# Machine-learning estimates for possibly hypothetical materials (not first-principles results)

| crystal | symmetry | system | theory | result |
|---|---|---|---|---|
| Mg8Pd3Rh (301) | #4 | - | ML-RPBE | adsorption energy of H by RPBE -0.35 eV |
| TiO2 (110) | #136 | - | ML-r2SCAN | adsorption energy of H2O by r2SCAN -1.02 eV |
| Sr2Cd6In (01-13) | #164 | - | ML-RPBE | adsorption energy of S by RPBE -1.39 eV |
| AlGeSe (10-17) | #166 | - | ML-RPBE | adsorption energy of H by RPBE 0.06 eV |
| Ni5P2 (110) | #72 | - | ML-RPBE | adsorption energy of H by RPBE -0.34 eV |
| Sr2TmBiO6 | P21/c | (11-1) surface | ML-r2SCAN | adsorption energy of H by r2SCAN -1.82 eV |
| LaPdIn (0001) | #189 | - | ML-r2SCAN | adsorption energy of H by r2SCAN -0.63 eV |
| MgPtB3 | Cmcm | (010) surface | ML-RPBE | adsorption energy of H by RPBE -0.38 eV |
| Pd3AgB (110) | #221 | - | an ML model of the study of adsorption in HSE06 (starting from r2SCAN's structures) | adsorption energy of C by HSE06 3.07 eV |
| OsIr2 (103) | #139 | - | ML-r2SCAN | adsorption energy of S by r2SCAN -2.58 eV |
| Y4SiAs3 | I4/mmm | (100) surface | ML-r2SCAN | adsorption energy of H by r2SCAN -0.61 eV |
| Zr2TaAu4 (211) | #227 | - | ML-RPBE | adsorption energy of H by RPBE -0.61 eV |
| NbPtSi (010) | #63 | - | ML-r2SCAN | adsorption energy of H by r2SCAN -0.34 eV |
| SiB4Mo4 (101) | #69 | - | ML-r2SCAN | adsorption energy of O by r2SCAN -1.23 eV |
| Ti5ZrN6 (20-1) | #12 | - | ML-RPBE | adsorption energy of H by RPBE 0.04 eV |
| Ta3Pd7W2Se18S6 (20-1) | #8 | - | an ML model of the study of adsorption in HSE06 (starting from r2SCAN+rVV10's structures) | adsorption energy of H by HSE06 -0.20 eV |